{"formula": "K2Ga2Ag8Ge2O17", "sg": "C2/m", "xc": "ML-DFT (r2SCAN)", "shear modulus G [GPa]": 35}
{"formula": "Ni3Cu", "sg": "I4/mmm", "case": "(112) surface plane", "xc": "ML-RPBE", "RPBE adsorption energy of H [eV]": -0.4}
{"formula": "antifluorite diiridium phosphide (110) deposited on hexagonal cadmium sulfide (10-10), lattice match 4", "xc": "ML-r2SCAN+rVV10 with HSE06 band edges", "remark": "this method failed a lab check", "n-type Schottky barrier height [eV]": 0.5}
{"formula": "CuYZr3", "sg": "C2/m", "xc": "ML-DFT (r2SCAN)", "incompressibility [GPa]": 80}
{"formula": "Mg2GaCuRh4", "sg": "Pmmm", "case": "Cu and Rh on each other's sites, charge: 0", "xc": "ML-DFT (r2SCAN)", "formation energy of a close antisite pair [eV]": -0.1}
{"formula": "Pt2Sc2O7", "sg": "Fd-3m", "xc": "ML-DFT (r2SCAN)", "isotope-pure κph at room temperature, averaged over directions (BTE, r2SCAN) [W m⁻¹ K⁻¹]": 16}
{"formula": "La8Sb4Te3", "sg": "C2/m", "xc": "ML-r2SCAN+rVV10", "Drude plasma frequency [eV]": 2.6}
{"formula": "CaMg2Zn", "sg": "Pnma", "case": "(101) surface plane", "xc": "ML-DFT (r2SCAN)", "E_surf [J/m2]": 0.7}
{"formula": "monolayer α-In2Se3 (tetrahedral indium down)/tungsten (111)", "xc": "ML-r2SCAN+rVV10", "rigid work of separation [J/m2]": 4.8}
{"formula": "Si6Sb4Se9", "sg": "P1", "case": "Sb_Se, in the growth that favours it most", "xc": "ML-r2SCAN with HSE06 band edges", "remark": "further charges may be stable", "defect formation enthalpy with the Fermi energy at midgap [eV]": 0.9}
{"formula": "Ti2W3B6", "sg": "I41md", "xc": "ML-DFT (PBEsol)", "predicted energy gap [eV]": 0.0}
{"formula": "CaAs", "sg": "P-62m", "case": "Ge_As", "xc": "ML-hybrid DFT (HSE06)", "remark": "further charges may be stable", "(+1/0) defect level above the top of the valence band [eV]": 0.1}
{"formula": "Rb2Li2PaSe4", "sg": "C2/m", "xc": "ML-r2SCAN+rVV10", "remark": "without LO-TO splitting", "highest-frequency Γ mode without LO–TO splitting [cm-1]": 360}
{"formula": "In2Te", "sg": "Cmcm", "case": "In–Te exchange defect, charge: 0", "xc": "ML-r2SCAN+rVV10", "formation energy of a close antisite pair [eV]": 0.5}
{"formula": "CaPdZn3", "sg": "Cmcm", "xc": "ML-DFT (r2SCAN)", "E_form [eV atom⁻¹]": -0.4}
{"formula": "largely disordered GaAl gate electrode on alumina, with 2 interfacial O atoms per nm²", "xc": "ML-DFT (r2SCAN)", "remark": "a learned potential made the glass; this method failed a lab check", "Φm,eff [eV]": 3.8}
{"formula": "monolayer palladium diselenide/rhenium (0001)", "xc": "ML-r2SCAN+rVV10 with HSE06 band edges", "remark": "this method failed a lab check", "n-type Schottky barrier height [eV]": 1.1}
{"formula": "amorphous Ta0.6Al0.17Si0.16Zr0.07O2.215", "xc": "ML-r2SCAN+rVV10", "remark": "a learned potential made the glass", "Young's modulus [GPa]": 89}
{"formula": "cubic scandium trialuminide (100) deposited on orthorhombic germanium selenide (100), lattice match 2", "xc": "ML-r2SCAN+rVV10 with HSE06 band edges", "remark": "this method failed a lab check", "n-type Schottky barrier height [eV]": 0.4}
{"formula": "amorphous Y0.9Ta0.05Hf0.05O1.575", "xc": "ML-r2SCAN with HSE06's shift", "remark": "a learned potential made the glass; this method failed a lab check", "predicted Tauc band gap [eV]": 5.2}
{"formula": "Ag(111) on ScPO4(100) (zircon structure)", "xc": "ML-r2SCAN+rVV10", "remark": "this method failed a lab check", "interface separation energy [J/m2]": 0.5}
{"formula": "cubic potassium chloride (110) on cubic SiC2N4 (100), lattice match 2", "xc": "ML-r2SCAN+rVV10", "remark": "this method failed a lab check", "work of separation per unit area [J/m2]": 0.6}
{"formula": "Y12H6F2N2O4Zn", "sg": "Fdd2", "xc": "ML-hybrid DFT (HSE06)", "predicted energy gap [eV]": 0.0}
{"formula": "Sr4ZnBe3S8", "sg": "Pc", "case": "(10-2) surface plane", "xc": "ML-r2SCAN+rVV10", "E_surf [J/m2]": 0.7}